Surrogate-model predictions

When trigonal Sc2C (0001) deposited on cubic Co2FeAl (110) is calculated with ML-predicted r2SCAN+rVV10, the interface separation energy is 3.68 J m-2.